README: all listed values are machine-learned estimates of what the stated method would give and should not be cited as calculations or measurements. Some random noise has been added.

ML-predicted r2SCAN | the Rh₂Sb (relaxed from COD 7222905)/Si(110) interface with beryllium substituting for Si (remark: an idealized interface) | bulk-to-interface transfer energy (dopant energy at the best interface site minus that in the semiconductor) | -1.5 eV
For a system consisting of the Ca(001)/WC-terminated W₂C(110) boundary decorated with 2.5e14 zirconium atoms per square centimetre (remark: not checked against measurements), the ML-predicted r2SCAN relaxed work of separation is 2.0 J/m².
Note that the ML-predicted HSE06 E_bind for neutral defects (positive means attraction) for a vacancy–indium defect pair (Vac_{N}–In_{Si}) in beta-Si₃N₄ is 5.5 eV.
With ML-predicted HSE06, the binding energy of the complex (neutral defects, > 0 is attractive) for the $\mathrm{Ba_{Si}}$–$\mathrm{Ni_{i}}$ complex in 3C-silicon carbide (F$\bar{4}$3m, No. 216) is 2.2 eV.
This section concerns the phosphorus-strontium pair (PSe–SrW) in 2H-WSe2 (P63/mmc, no. 194), whose binding energy (positive if they attract) (between neutral defects) in ML-predicted HSE06 is about 0.32 eV.
For the complex formed by an interstitial vanadium atom and an interstitial O atom in Si, the binding energy E_b for neutral defects (> 0 is attractive) at the ML-predicted HSE06 level of theory is 0.5 eV.
What does ML-predicted r2SCAN give for the solute segregation energy (energy with the dopant at its preferred interface site less that with it in the semiconductor) of tellurium on the Si sublattice placed at the AuSn-on-Si(110) interface (remark: an idealized interface)? -1.9 eV.
Property: pair binding energy for neutral defects (isolated defects minus complex); system: Nb_Cu–H_i in cuprite (red copper oxide); ML-predicted HSE06 value: 2.06 eV.
If ML-predicted r2SCAN is used for an extra carbon atom between lattice sites at the SiGe(110) face beneath a layer of Gd₃Si₅ (remark: an idealized interface), the resulting interface segregation energy (lowest-energy interface site minus semiconductor bulk site) is about -3.3 eV.
Here the segregation energy (negative when the best interface site is more stable than a site inside the semiconductor) for a substitutional antimony atom at an interface site in the NbPt₂/Si(111) stack (remark: an idealized interface) is given by ML-predicted r2SCAN as -0.6 eV.
Checked the ML-predicted HSE06 interstitial-to-cluster binding energy for a dopant-vacancy complex of composition B4V in α-Ge with the hydrogen interstitial attached (remark: all defects neutral) and got about 3.3 eV.
With the ML-predicted HSE06 functional, the binding energy Eb (neutral defects, energy released on pairing) for Se on Ge's site next to interstitial Ru in diamond-cubic Ge (Fd-3m) works out to 1.14 eV.
For one bismuth atom in place of a host Ge atom placed at the Hf₅Si₃-on-Ge(110) interface (remark: an idealized interface), ML-predicted r2SCAN gives the solute segregation energy (energy with the dopant at its preferred interface site less that with it in the semiconductor) as about -1.67 eV.
